# Learned estimates of DFT results for possibly hypothetical materials (not calculations)

Calculations on cubic SrTiO3(100) covered by trigonal Ni2In3(10-10) with ML-r2SCAN+rVV10 with HSE06 band edges (remark: this method failed a lab check) yield an n-type barrier height of 0.30 eV. Calculations on a (100)-oriented surface of monoclinic calcium gallate (CaGa2O4) in C2 with ML-r²SCAN yield a VBM depth below vacuum of 6.07 eV. Calculations on orthorhombic Ta5Ru7 in Cmmm with ML-r²SCAN yield a bulk modulus K of 269 GPa. With ML-r²SCAN, we obtain for a tetragonal AcTc2Ge2(110) slab in I4/mmm a WF of 3.59 eV. Calculations on a tetragonal MnInCo2(101) slab in P4/mmm with ML-r²SCAN yield a surface energy of 1.67 J m-2. With ML-r2SCAN+rVV10 with HSE06 band edges, we obtain for layered perovskite Ca3Ti2O7(100) covered by monoclinic Pt5Se4(001) (remark: this method failed a lab check) an n-type barrier height of 1.72 eV. Calculations on tetragonal La2Eu7BrO13 in I4/mmm with ML-r²SCAN yield an enthalpy of formation of -3.24 eV/atom. With ML-r²SCAN, we obtain for tetragonal MnAu2F5 in I4/mmm an enthalpy of formation of -1.71 eV/atom. Calculations on Ca5Bi2Te2S6 in P-3m1 with ML-r2SCAN and r2SCAN+rVV10 yield an electronic contribution to the dielectric constant of 7.58. Calculations on a NiAl(110) coating on Pb-terminated PbTiO3(100) with ML-r2SCAN+rVV10 (remark: this method failed a lab check) yield an ideal work of separation of 0.79 J m-2. Calculations on monoclinic BBO (BaB2O4) in C2/c with ML-r2SCAN+rVV10 yield a valence-band hole effective mass of 4.1 m_e. With ML-r2SCAN+rVV10, we obtain for amorphous S87W13 oxide (remark: a learned potential made the glass) a formation energy per atom (E_form) of -1.73 eV/atom. With ML-r2SCAN+rVV10, we obtain for a hexagonal WN(10-10)/monoclinic Ir4Si5(10-1) stack (remark: this method failed a lab check) an ideal work of separation of 1.90 J m-2. Calculations on a-ZrO2 with a largely disordered LuNi overlayer, interfacial oxygen 2 nm⁻² with ML-r²SCAN (remark: a learned potential made the glass; this method failed a lab check) yield an effective work function (EWF) of 3.48 eV. With ML-r²SCAN, we obtain for Mg3SSe2 in P312 an isotopically pure average lattice thermal conductivity at 300 K (r2SCAN, BTE) of 4.5 W/(m K). With ML-r²SCAN, we obtain for a rhombohedral FeCoGe2(01-18) slab in R-3m a WF of 4.61 eV. Calculations on the junction between InxAl1−xAs (x = 0.1875) and GaP1−xSbx (x = 0.75) grown on GaAs(110) with ML-HSE06 + spin-orbit coupling (remark: this method failed a lab check) yield a barrier height for electrons going from In0.1875Al0.8125As to GaP0.25Sb0.75 of -0.01 eV. With ML-r²SCAN, we obtain for rhombohedral Zr3C2O2 in R-3m a modulus of rigidity of 102 GPa. Calculations on a monoclinic Ba6Y2Bi4O15(11-1) slab in P2/c with ML-RPBE yield a hydrogen adsorption energy calculated with the RPBE functional of 0.15 eV. With ML-r²SCAN, we obtain for a monoclinic Be2SnAs6(510) slab in C2/m a VBM depth below vacuum of 4.99 eV. With ML-r2SCAN+rVV10, we obtain for GeS (2L) (remark: this method failed a lab check) a W_sep of 0.461 J m-2. With ML-r2SCAN+rVV10 with HSE06 band edges, we obtain for a missing oxygen atom (VO) in monoclinic Pb2TeO3 in P21/c (defect formation energy minimized over growth conditions) (remark: further charges may be stable) a formation energy (E_F = E_g/2) of 0.82 eV. Calculations on a hexagonal close-packed Lu(0001)/face-centered cubic Rh(111) stack with ML-r2SCAN+rVV10 (remark: this method failed a lab check) yield an ideal work of separation of 5.09 J m-2. With ML-r2SCAN+rVV10, we obtain for a Sb(0001) coating on Zr-terminated Zr2SnC(0001) (remark: this method failed a lab check) an ideal work of separation of 2.11 J m-2.